Machine-learning estimates for materials that may not exist.

We ran ML-r2SCAN on technetium in hexagonal close-packed cobalt at 650 K and found that its intergranular segregation free energy is -0.22 eV.
When S in Cu at 700 K is calculated with ML-r2SCAN, the intergranular segregation free energy is -0.96 eV.
We ran ML-r2SCAN on Ir in Ti at 600 K and found that its intergranular segregation free energy is -0.53 eV.
We ran ML-r2SCAN on cobalt containing dissolved palladium at 400 kelvin and found that its intergranular segregation free energy is -0.32 eV.
We ran ML-r2SCAN on platinum containing dissolved manganese at 600 kelvin and found that its intergranular segregation free energy is 0.09 eV.
When nickel containing dissolved fluorine at 600 kelvin is calculated with ML-r2SCAN, the intergranular segregation free energy is -1.45 eV.
When Ga in Al at 900 K is calculated with ML-r2SCAN, the intergranular segregation free energy is -0.24 eV.
We ran ML-r2SCAN on copper containing dissolved tin at 450 kelvin and found that its intergranular segregation free energy is -0.63 eV.
When tantalum containing dissolved bromine at 600 kelvin is calculated with ML-r2SCAN, the intergranular segregation free energy is -1.57 eV.
When tungsten containing dissolved lithium at 500 kelvin is calculated with ML-r2SCAN, the intergranular segregation free energy is -0.84 eV.
When Mg in Cu at 900 K is calculated with ML-r2SCAN, the intergranular segregation free energy is -0.44 eV.
We ran ML-r2SCAN on molybdenum containing dissolved carbon at 550 kelvin and found that its intergranular segregation free energy is -2.27 eV.
When Mg in Ti at 450 K is calculated with ML-r2SCAN, the intergranular segregation free energy is -0.17 eV.
When tungsten containing dissolved arsenic at 750 kelvin is calculated with ML-r2SCAN, the intergranular segregation free energy is -1.84 eV.
We ran ML-r2SCAN on titanium containing dissolved platinum at 700 kelvin and found that its intergranular segregation free energy is -0.42 eV.
We ran ML-r2SCAN on Se in Rh at 850 K and found that its intergranular segregation free energy is -1.07 eV.
When palladium containing dissolved rhodium at 550 kelvin is calculated with ML-r2SCAN, the intergranular segregation free energy is -0.11 eV.
When aluminum containing dissolved iodine at 750 kelvin is calculated with ML-r2SCAN, the intergranular segregation free energy is -1.77 eV.
When boron in hexagonal close-packed cobalt at 650 K is calculated with ML-r2SCAN, the intergranular segregation free energy is -1.30 eV.
We ran ML-r2SCAN on platinum containing dissolved bismuth at 500 kelvin and found that its intergranular segregation free energy is -0.73 eV.
We ran ML-r2SCAN on copper containing dissolved arsenic at 900 kelvin and found that its intergranular segregation free energy is -0.58 eV.
When copper containing dissolved sulfur at 500 kelvin is calculated with ML-r2SCAN, the intergranular segregation free energy is -1.00 eV.
We ran ML-r2SCAN on C in Mo at 900 K and found that its intergranular segregation free energy is -2.19 eV.
When silver containing dissolved oxygen at 800 kelvin is calculated with ML-r2SCAN, the intergranular segregation free energy is -0.33 eV.